ML estimates (not first-principles results)

We ran ML-r²SCAN+rVV10 with HSE06 band edges on h-BN monolayer/NbSe₂ (remark: this method failed a lab check) and found that its Schottky barrier Φn is 3.99 eV.
When Na(110) in contact with ThO₂(110) is calculated with ML-r²SCAN+rVV10 (remark: this method failed a lab check), the work of separation is 0.78 J/m2.
When C₇H₁₂Cl₃CuNbS in P1̄ is calculated with ML-r²SCAN+rVV10, the average electron effective mass is 14.9 mₑ.
When silicon titanium yttrium scandium oxide glass (Si₀.₄₂Ti₀.₄₃Y₀.₀₉Sc₀.₀₆O₁.₉₂₅) is calculated with ML-DFT-r2SCAN (remark: a learned potential made the glass), the formation energy is -3.06 eV per atom.
We ran ML-HSE06+SOC on the interface of InₓGa₁₋ₓP (x = 0.875) with Al₀.₆₈₇₅Ga₀.₃₁₂₅As₀.₉₃₇₅P₀.₀₆₂₅, pseudomorphic on GaAs(001) (remark: this method failed a lab check) and found that its valence band discontinuity ΔEv (positive if higher in In₀.₈₇₅Ga₀.₁₂₅P) is 0.06 eV.
We ran ML-r²SCAN and r²SCAN+rVV10 on Rb₂TlAlAs₂ in Ibam and found that its static k value is 14.8.
When CsMnBr₃ in P6₃/mmc is calculated with ML-DFT-HSE06, the ε∞ is 3.24.
When RaCaO₂ in R3̄m is calculated with ML-r²SCAN, quasi-harmonic to first order, the direction-averaged linear expansion coefficient αL(300 K) computed with the r2SCAN functional is 15.6 ppm/°C.